Surrogate-model predictions

ML-HSE06 run on beta-Si3N4 (P63/m), nearest-neighbour pair of an interstitial K atom and the Te_N substitutional defect finished: defect-pair binding energy for Te_N(-1) + K_i(-1) → Te_N–K_i(-2) = 0.43 eV
estimated HSE06 run on zinc-blende InP, As substituting for In paired with the Mg_In substitutional defect at nearest-neighbour distance finished: binding energy of the pair in charge state 0 = 0.35 eV
surrogate HSE06 run on monoclinic ZrO2, I_O-V_O pair in the +1 charge state finished: kinetic barrier to long-range diffusion = 2.93 eV
ML-predicted HSE06 run on InGaZnO4 (P2/m), nearest-neighbor pair of a W_In substitution and antimony substituting for zinc, an ordered alloy finished: binding energy associated with Sb_Zn(+2) + W_In(+2) → Sb_Zn–W_In(+4) = -0.87 eV
ML-predicted HSE06 run on α-Al2O3, nearest-neighbor pair of Si on the Al site and Be on the Al site finished: binding energy (positive if they attract) (Be_Al(0) + Si_Al(+1) → Be_Al–Si_Al(+1)) = 0.24 eV
estimated HSE06 run on 4H-SiC, Be on Si's site next to interstitial N finished: binding energy (positive if they attract) (Be_Si(0) + N_i(+1) → Be_Si–N_i(+1)) = 3.28 eV
ML-estimated HSE06 run on bixbyite Y2O3, complex of a vacancy on the Y sublattice and the Cl_i defect at nearest-neighbour separation (remark: shallow levels aren't counted) finished: ε(-2/-3) referenced to the valence band edge = 3.48 eV
estimated HSE06 run on α-quartz SiO2, interstitial Be with the As-on-Si substitution as its nearest neighbour finished: binding energy (positive if they attract) (between neutral defects) = 2.7 eV